Every entry in this file is a machine-learned estimate of what the listed functional would return, not a calculated or measured result. Some random noise has been added.

In the case of a B–Sr defect pair (B(i)–Sr(Ga)) in zinc blende GaP, the binding energy (positive if they attract) (between neutral defects) from ML-HSE06 hybrid DFT is 1.90 eV.
Within ML-HSE06 hybrid DFT, the full dissociation energy (cost of separating the cluster into a vacancy and individual dopants, all neutral) for the dopant-decorated vacancy C3AsV in diamond cubic Si (Fd-3m) comes to about 3.55 eV.
With the ML-r²SCAN+rVV10 functional, the work of separation for Sb₂O₃ (100) (valentinite structure) coated with Cu (001), with 6.8 B atoms per square nanometre at the boundary (remark: this method failed a lab check: a work of adhesion's change between two substrates) works out to 0.8 J m-2.
Within ML-r²SCAN+rVV10, the relaxed work of adhesion for Cu (001) on Sr-terminated SrMoO₃ (001) (cubic perovskite structure) with C at a coverage of 0.15 ML trapped beneath the film (remark: this method has passed no lab check, and failed one on pairs that react) comes to 1.1 J m-2.
Within the ML-HSE06 hybrid DFT approximation, the binding energy (positive if they attract) (between neutral defects) for the As–S complex (As_Si–S_Si) in diamond cubic Si takes the value about 1.3 eV.
In ML-r2SCAN meta-GGA, the relaxed work of adhesion associated with the Cu (111)/La₂SiO₅ (100) (X1 oxyorthosilicate structure) interface with C impurities at 7.6e14 cm⁻² (remark: not checked against measurements) is about 0.2 J m-2.
The short answer is that the ML-HSE06 hybrid DFT complex binding energy (neutral pair from neutral constituents, > 0 is attractive) for a complex of a N-on-P substitution and the Ta interstitial in InP is 1.0 eV.
System: the MoN/Si (100) heterointerface hosting interstitial Mn (remark: an idealized interface); functional: ML-r2SCAN meta-GGA; minimum segregation energy (interface minus semiconductor interior, at the most favourable site): about -1.0 eV.
Result for the 1NN complex of Pt at a site normally held by Mo with an added Sc atom on top of the layer in ML MoSe₂, ML-HSE06 hybrid DFT level, neutral-state binding energy: 3.6 eV.
System: Pb (001) in contact with TaSi₂ (101̄1) (C40 structure) across an interface containing Cl impurities at 9.9e14 cm⁻² (remark: this method has passed no lab check, and failed one on pairs that react); functional: ML-r²SCAN+rVV10; relaxed separation work: 0.6 J m-2.
Using ML-HSE06 hybrid DFT, we find that the binding energy of the complex for neutral defects (isolated defects minus complex) for a pair made of interstitial Zr and a Br-on-O substitution in bixbyite In₂O₃ is -1.06 eV.
The ML-HSE06 hybrid DFT total binding energy (fully separated minus clustered, neutral charge states throughout) for the vacancy-centred Se3MgV cluster in diamond cubic Si (Fd-3m) is 9.4 eV.
For an interface between MoSi₂ and Ge (110) containing one O atom in an interstitial position (remark: an idealized interface), the dopant segregation energy (positive if the dopant prefers the semiconductor interior to every interface site) at the ML-r2SCAN meta-GGA level of theory is -1.4 eV.
